None of the values below was calculated or measured; each is a machine-learned estimate of what the named method would yield. Some random noise has been added.

What does estimated hybrid DFT (HSE06) give for the defect-pair binding energy (all species neutral, positive for attraction) of the nearest-neighbour configuration of the beryllium-on-Te substitution and phosphorus on the Mo sublattice in 1L MoTe₂? 1.5 eV.
For the binding energy (positive if they attract) (between neutral defects) for the Nbᵢ–W_{La} center in rhombohedral perovskite lanthanum aluminate, the estimated hybrid DFT (HSE06) value is about 6.3 eV.
Using estimated hybrid DFT (HSE06), we find that the E_bind for neutral defects (positive means attraction) for C_i–Zr_i in GaP is 2.9 eV.
Our estimated hybrid DFT (HSE06) estimate of the binding energy (positive if they attract) (between neutral defects) for platinum in an interstitial position paired with gold in an interstitial position in tetragonal germanium dioxide is 2.2 eV.
The association energy (positive = bound) for neutral defects that estimated hybrid DFT (HSE06) assigns to a H dopant on an O site complexed with a Se dopant on an O site in MgO is about 0.34 eV.
Within estimated hybrid DFT (HSE06), the binding energy of the complex (energy cost of separating the pair) for neutral defects for interstitial Au complexed with interstitial Li in hexagonal La2O3 comes to about 3.9 eV.
The estimated hybrid DFT (HSE06) prediction for the E_b (neutral pair from neutral constituents, > 0 is attractive) of F in an interstitial position paired with Sc in an interstitial position (F_i–Sc_i) in beta-Ga2O3 is 4.1 eV.
The estimated hybrid DFT (HSE06) prediction for the E_bind (neutral pair from neutral constituents, positive = bound) of the (Mn_i + H_O) complex in corundum (Al2O3) is 3.4 eV.
The estimated hybrid DFT (HSE06) number for the binding energy E_b for neutral defects (positive = bound) of the As-S pair (As_{Zn}–S_{i}) in IGZO (P2/m, alloy in an ordered configuration) is 2.30 eV.
For the F(O)-F(O) associate in cubic Y₂O₃ (Ia-3), the complex binding energy for neutral defects (positive means attraction) expected from estimated hybrid DFT (HSE06) is 0.26 eV.
The value we adopt for the estimated hybrid DFT (HSE06) binding energy (positive if they attract) (between neutral defects) of a copper–molybdenum defect pair (Cuᵢ–Moᵢ) in hafnium(IV) silicate (I4₁/amd) is 0.5 eV.
For a system consisting of a nearest-neighbor Zn$_{\mathrm{N}}$–C$_{\mathrm{N}}$ pair in orthorhombic disilicon dinitride oxide (Cmc2$_{1}$), the estimated hybrid DFT (HSE06) complex binding energy (energy released on pairing) for neutral defects is 1.85 eV.
We consider Te on O's site next to interstitial Mn in cubic Sc2O3 (Ia-3), for which the estimated hybrid DFT (HSE06) E_b for neutral defects (positive if bound) is 0.0 eV.
The entry for tellurium substituting for Se and sulfur at a site normally held by Se in adjacent positions in the 1L WSe₂ lattice records the estimated hybrid DFT (HSE06) pair binding energy (neutral charge states, negative if unbound) as about 0.65 eV.
